{"formula": "SmCrWO6 (samarium chromium tungsten oxide)", "sg": "P-31c, No. 163", "xc": "ML-r²SCAN+U shifted to the HSE06 gap", "direct absorption at 589 nm [per μm]": 0.0}